Output of a DFT surrogate for real and hypothetical materials (not simulated directly):

According to ML-r²SCAN, quasi-harmonic to first order, orthorhombic DyRuSi2 (dysprosium ruthenium silicide) [Immm] has a r2SCAN-calculated average linear thermal expansivity at T = 300 K of 7.7 ×10⁻⁶ K⁻¹.
At the ML-r²SCAN, quasi-harmonic to first order level, orthorhombic BaYbGa3O7 (barium ytterbium gallium oxide) [Cmm2] shows a r2SCAN-calculated average linear thermal expansivity at T = 300 K of 6.7 ×10⁻⁶ K⁻¹.